Machine-learning estimates, not calculations

[ML-estimated r2SCAN+rVV10] In(110) on Ge(100) (remark: this method failed a lab check: work of separation): work of separation = 1.36 J/m²
[ML-estimated r2SCAN+rVV10] Pd(110) on trigonal Si3N4(10-10) (remark: this method failed a lab check: work of separation): work of separation = 2.58 J/m²
[ML-estimated r2SCAN+rVV10] InTe(100) on Ta3Al2C(100): work of separation = 1.94 J/m²
[ML-estimated r2SCAN+rVV10] LaRu2(100) on NdZn(100): work of separation = 3.24 J/m²